compound, space group, system, functional, remark, result
CsSrSb, P4/nmm, at 300 K, ML-r2SCAN+rVV10, -, isotopically pure lattice thermal conductivity 0.9 W/(m K)
amorphous In72Bi23Sn5 oxide, -, -, ML-r2SCAN+rVV10, a learned potential made the glass, Young's modulus 84 GPa